# Estimates from a network trained on simulations for possibly hypothetical materials (not calculations)

ML-r²SCAN gives H12C8N3O2F in P6_3mc, hexagonal an ε_s of 3.8.